Values estimated by a neural network for known or invented materials (not calculations):

Calculations on Y9Ag3Sn3As8S29 (space group #19) with ML-r2SCAN yield an effective mass of holes of 3.5 m0.
Calculations on Sr3As2 (space group #122) with ML-r²SCAN+rVV10 yield an effective mass of holes of 0.81 m0.
With ML-r²SCAN+rVV10, we obtain for LiGe3N4 (space group #41) an effective mass of holes of 1.75 m0.
With ML-r2SCAN, we obtain for Na2IAt (space group P4/nmm) an effective mass of holes of 1.69 m0.